Task: estimate the ML-r²SCAN result for TiTa5 (P2_1/m).
Answer: heat of formation 0.03 eV per atom